Surrogate-model predictions

When tetragonal TaRu(111) with an orthorhombic Ta<sub>5</sub>B<sub>6</sub>(111) overlayer is calculated with ML-predicted r²SCAN+rVV10, the work per unit area to separate the interface into two free surfaces is 5 J/m^2.

We ran ML-predicted r²SCAN+rVV10 on orthorhombic Ba<sub>2</sub>ZnAs<sub>2</sub>(010) with an orthorhombic Ag<sub>2</sub>GeS<sub>3</sub>(110) overlayer and found that its work per unit area to separate the interface into two free surfaces is 1.19 J/m^2.

We ran ML-predicted r²SCAN+rVV10 on Fm-3m ErAs(100) on Fm-3m Al(111) and found that its work per unit area to separate the interface into two free surfaces is 1.14 J/m^2.

We ran ML-predicted r²SCAN+rVV10 on orthorhombic Cs<sub>2</sub>Se<sub>3</sub>(010) with a cubic LaMg(100) overlayer (remark: this method failed a lab check: work of separation) and found that its work per unit area to separate the interface into two free surfaces is 2.07 J/m^2.